A machine-learned model estimated all of the following values to approximate the stated functional; they are not calculations or measurements. Some random noise has been added.

When the platinum (001)/PdCoO₂ (01-12) interface with B at a dose of 1.0e15 cm^-2 (remark: not checked against measurements) is treated with ML-r²SCAN, the relaxed work of separation is 2.0 J/m².
The entry for Si on O's site next to interstitial Pd in hexagonal La2O3 (P-3m1) records the ML-HSE complex binding energy (neutral pair from neutral constituents, energy cost of separating the pair) as 3.79 eV.
At the ML-HSE level, the pair binding energy (neutral pair from neutral constituents, > 0 is attractive) for a substitutional F impurity at the Ge site next to a substitutional B impurity at the Ge site ($\mathrm{F_{Ge}}$–$\mathrm{B_{Ge}}$) in zincblende SiGe (F$\bar{4}$3m, chemically ordered alloy) is 0.7 eV.
In this work, the sequential binding energy (energy with which the preformed neutral cluster holds one further neutral interstitial) for diamond-cubic germanium containing interstitial Hf attached to a complex of one vacancy and four Be on adjoining lattice sites at the ML-HSE level is 0.97 eV.
The ML-HSE result for the binding energy (positive if they attract) (between neutral defects) of As on Sn's site next to N on O's site in rutile SnO2 (P42/mnm) is 2.3 eV.
In this work, the segregation energy per atom (most stable interface position minus a position inside the semiconductor) for the Sb_Ge substitutional defect at the germanium (110) face beneath a layer of Ir₂Si (Co2Si type) (remark: an idealized interface) at the ML-r²SCAN level is -1.3 eV.
Note on the silver (111)-on-ditungsten carbide (111) interface carrying an amount of H equivalent to 0.15 ML (remark: not checked against measurements): interfacial work of separation (both surfaces relaxed, impurity retained by the one that binds it more strongly) with ML-r²SCAN is 1.61 J/m².
For Mg substituting for Si sitting between the ScNiGa₂ (relaxed from COD 1522446) film and the silicon (001) surface (remark: an idealized interface), the segregation energy per atom (most stable interface position minus a position inside the semiconductor) expected from ML-r²SCAN is -2.90 eV.
For the binding energy Eb for neutral pair from neutral constituents (positive = bound) for C on Ge's site next to interstitial Fe in alpha-quartz GeO2 (P3121), the ML-HSE value is about 1.6 eV.
The ML-r²SCAN value of the energy of segregation (dopant at the optimal interface site minus dopant in the semiconductor) for Y₃Ge₅ on silicon (111) with the Ru interstitial at the interface (remark: an idealized interface) is -1.4 eV.
In this work, the interface segregation energy for an interstitial Cl atom placed at the europium-on-silicon (001) interface (remark: an idealized interface) at the ML-r²SCAN level is -6.9 eV.
We consider an interface between platinum monogermanide and silicon (001) containing one Sn atom in place of a host Si atom (remark: an idealized interface), for which the ML-r²SCAN segregation energy (dopant energy at the best interface site minus that inside the semiconductor) is -0.6 eV.
